Properties predicted by machine learning for possibly hypothetical materials (not first-principles results)

Cs6SrI8 in No. 148 by ML-r²SCAN+rVV10 shifted to the HSE06 gap -> c-axis refractive index at 589 nm 1.8
BaSiF6 in No. 166 by ML-r²SCAN shifted to the HSE06 gap -> c-axis refractive index at 589 nm 1.5
BaTiWO6 in No. 163 by ML-r²SCAN shifted to the HSE06 gap -> c-axis refractive index at 589 nm 2.0
FrRb4InGa2Cl12 in No. 160 by ML-r²SCAN+rVV10 shifted to the HSE06 gap -> c-axis refractive index at 589 nm 1.8